According to ML-r²SCAN+rVV10, a-W$_{0.57}$Si$_{0.43}$O$_{2.57}$ (remark: a learned potential made the glass) has a formation energy E$_f$ of -2.5 eV/atom.
According to ML-r²SCAN+rVV10, a-Zn$_{0.46}$Ga$_{0.36}$W$_{0.18}$O$_{1.54}$ (remark: a learned potential made the glass) has a formation energy E$_f$ of -1.9 eV/atom.
At the ML-r²SCAN+rVV10 level, Sn$_{93}$Y$_7$ metallic glass (remark: a learned potential made the glass) shows a formation energy E$_f$ of 0.0 eV/atom.
According to ML-r²SCAN+rVV10, a-Hf$_{0.49}$Mg$_{0.3}$Lu$_{0.21}$O$_{1.595}$ (remark: a learned potential made the glass) has a formation energy E$_f$ of -3.6 eV/atom.